ML-r2SCAN+rVV10 with HSE06 band edges gives RbTbS2(0001) on a GdNbO4(010) substrate (remark: 4f levels left out) a valence-band edge of the film above that of the substrate of 4.6 eV.
ML-r2SCAN+rVV10 with HSE06 band edges gives monolayer InSe on Cd(0001) (remark: this method failed a lab check) a φ_Bn of 0.1 eV.
ML-DD-RSH-CAM gives Ni_O in Pb2(BO3)Br [P321] (remark: further charges may be stable) a donor level (+1/0) above E_v of 2.7 eV.
ML-r2SCAN+rVV10 predicts that Sr2BeBiSb [Cmc21] (remark: without LO-TO splitting) has a highest optical phonon frequency at Γ of 461 cm-1.
ML-HSE06 + spin-orbit coupling predicts that the interface of InGaAs (In fraction 0.375) with InAlAs (In fraction 0.5625) grown on GaAs0.25Sb0.75(001) (remark: this method failed a lab check) has a conduction-band edge of the second layer above that of the first layer of 0.5 eV.
ML-r2SCAN with HSE06 band edges gives the CaGe2–6H-SiC(0001) interface (remark: this method failed a lab check) a φ_Bn of 1.0 eV.
ML-r2SCAN meta-GGA predicts that Ti5Ge3 [I-4m2] has an average linear thermal expansion coefficient at 300 K of 9 ×10⁻⁶ K⁻¹.
ML-r2SCAN+rVV10 predicts that RbEuSiS4 [P212121] has an effective hole mass of 3.0 m_0.
ML-r2SCAN+rVV10 predicts that I4/mmm Mn3Ga(001) on P-3m1 SrMg2Bi2(0001) (remark: this method failed a lab check) has an ideal work of separation (W_sep) of 1.5 J/m².
ML-r2SCAN meta-GGA predicts that one zirconium and one ruthenium atom with their lattice sites swapped in Zr5RuSb3 [P63/mcm] (charge: 0) has a swap energy ΔE_swap for two nearby atoms of 1.4 eV.
ML-r2SCAN meta-GGA gives the ZnPr3N2(11-20) surface [P63/mmc] an E_ads(H) from r2SCAN of -0.9 eV.
ML-r2SCAN meta-GGA gives the Mn13Ga9(20-1) surface [C2/m] an electron work function of 4.3 eV.
ML-r2SCAN meta-GGA gives ErLuIn [P63/mmc] an E_form of -0.4 eV/atom.
ML-r2SCAN+rVV10 gives amorphous Hf55Mg30Zr15 oxynitride with 37% N (remark: a learned potential made the glass) a gravimetric density of 7.6 g/cm^3.
ML-r2SCAN+rVV10 predicts that the Cs2CdI4(100) surface [P21/m] has an E_vac − E_VBM of 5.7 eV.
ML-r2SCAN meta-GGA gives Y8Sc5Bi2S8N [I4/mmm] an E_form of -1.8 eV/atom.
ML-r2SCAN+rVV10 gives Ba9CaSi2Bi2S10 [C2/m] an effective hole mass of 1.6 m_0.
ML-r2SCAN and HSE06 predicts that Hf3As6Se14O7 [P-1] has a static dielectric constant of 9.
ML-r2SCAN meta-GGA gives Ti4Al2N [P-3m1] a plasma frequency ω_p of 2.6 eV.
ML-r2SCAN+rVV10 predicts that NaAgMn2Fe(PO4)2(SO4) [C2/c] has an E_form of -2.1 eV/atom.
ML-HSE06 hybrid DFT predicts that Br_O in AcOBr [P4/nmm] (remark: further charges may be stable) has a donor level (+1/0) above E_v of 5.0 eV.
ML-r2SCAN meta-GGA predicts that Ca3Mg2Al2As6 [C2/c] has an electronic contribution to the dielectric constant from r2SCAN of 9.
ML-RPBE gives the (10-12) surface of CeIrSb [P-3] a H adsorption energy (RPBE) of -0.5 eV.
ML-r2SCAN+rVV10 predicts that Sr8H10Br2MnN4O2 [C2/c] (remark: without LO-TO splitting) has a highest optical phonon frequency at Γ of 2961 cm-1.
ML-HSE06 hybrid DFT predicts that the MgSeO4(100) surface [Cmcm] (from the bulk band edges) has an E_vac − E_VBM of 10.1 eV.
ML-r2SCANh predicts that La3Ga5O12 [Ia-3d] has an electronic part of the relative permittivity (ε_el) of 3.8.
ML-r2SCAN with HSE06 band edges predicts that the Pd5In3–c-BN(110) interface (remark: this method failed a lab check) has a φ_Bn of 2.4 eV.
ML-r2SCAN+rVV10 gives the Y2SiO5(001) (X2 oxyorthosilicate structure)–Cu3Au(111) interface (remark: this method failed a lab check) a separation work of 0.9 J/m².
ML-r2SCAN+rVV10 gives CaZnF4(112) on an AlNbO4(001) substrate (remark: this method failed a lab check) an ideal work of separation (W_sep) of 1.1 J/m².
ML-r2SCAN with HSE06 band edges predicts that V_N in YN [P63mc] (remark: further charges may be stable) has a donor level (+1/0) above E_v of 2.4 eV.
an ML model of the study of adsorption in HSE06+D4 (starting from r2SCAN+rVV10's structures) predicts that the Ag2ZnSiTe4(100) surface [I-4] has a ΔE_S* (HSE06+D4) of -0.8 eV.
ML-r2SCAN meta-GGA gives Pt5RhZn4 [P4/mmm] an estimated VBM–CBM gap of 0.0 eV.